Surrogate-model predictions

Task: estimate the ML-estimated r²SCAN+rVV10 result for hexagonal Ru(10-10)/hexagonal Be(0001).
Answer: work of separation W_sep 4.61 J/m2

Q: What does ML-estimated r²SCAN+rVV10 give for cubic YPt3(100)/orthorhombic Ru5Si3(100)?
A: The work of separation W_sep is 4.21 J/m2.